Q: What does ML-r2SCAN+rVV10 give for In2Cs3As3 (P2_1/m)?
A: The mh* is 1.34 m_0.

Q: What does ML-r²SCAN give for TaMgCsO4 (I-4)?
A: The mh* is 7.3 m_0.

Task: estimate the ML-r2SCAN+rVV10 result for C17H14CuN5Se (P-1).
Answer: mh* 10.3 m_0

Task: estimate the ML-r²SCAN result for Ti4Y2O11 (C2/c).
Answer: mh* 6.0 m_0

Q: What does ML-r2SCAN+rVV10 give for C4H6N3NaO6 (P2_1/c)?
A: The mh* is 11.8 m_0.

Q: What does ML-r2SCAN+rVV10 give for C24H26O6S2 (P-1)?
A: The mh* is 7.9 m_0.

Task: estimate the ML-r2SCAN+rVV10 result for Ca4SnAs4 (P-421c).
Answer: mh* 0.64 m_0

Q: What does ML-r2SCAN+rVV10 give for PdO2F2 (P-3m1)?
A: The mh* is 4.9 m_0.

Q: What does ML-r²SCAN give for GaScO3 (C2/m)?
A: The mh* is 3.01 m_0.

Task: estimate the ML-r2SCAN+rVV10 result for Ba6Te5Se (C2/m).
Answer: mh* 0.72 m_0

Task: estimate the ML-r²SCAN result for Cd3Zn2Te4S (P4_2/mnm).
Answer: mh* 0.60 m_0

Task: estimate the ML-r2SCAN+rVV10 result for C10H12PbF3N2O2 (P-1).
Answer: mh* 7.0 m_0

Q: What does ML-r2SCAN+rVV10 give for USm2Rb2Se6 (C2/m)?
A: The mh* is 11.5 m_0.

Task: estimate the ML-r²SCAN result for Cs2Se2O8 (P-1).
Answer: mh* 30.2 m_0

Task: estimate the ML-r2SCAN+rVV10 result for TlSbO3 (P-31c).
Answer: mh* 0.72 m_0

Task: estimate the ML-r2SCAN+rVV10 result for Cs2HgPdBr6 (I4/mmm).
Answer: mh* 0.67 m_0